Formula, Space group, Method, Remark, Highest zone-center phonon [cm⁻¹]
NiThO3, Pnma, ML-r²SCAN, without LO-TO splitting, 641
Al2 Cl1 O4 Tb1, P4₁2₁2, ML-r²SCAN, without LO-TO splitting, 867
F4 Mn1 O2 Sn1, I4, ML-r2SCAN+U, without LO-TO splitting, 854
As2 Bi6 Pd4 Rh4 Y1 Zr6, P1̄, ML-r²SCAN, without LO-TO splitting, 227